Surrogate-model predictions

Substitutional Sn on the Hf site in the first coordination shell of the N_i defect in monoclinic HfO2 was studied in ML-estimated HSE06 (remark: shallow levels aren't counted), where its ε(-3/-5) referenced to the valence band edge equals 5.12 eV.